Surrogate-model predictions

We ran estimated HSE on a calcium–arsenic defect pair (Ca_Al–As_N) in w-AlN (remark: shallow levels aren't counted) and found that its transition level above valence band (+3/+2) is 0.9 eV. When a sodium–sodium defect pair (Na_Hf–Na_Hf) in m-HfO₂ is calculated with ML-estimated HSE (remark: shallow levels aren't counted), the transition level above valence band (-1/-2) is 1.04 eV.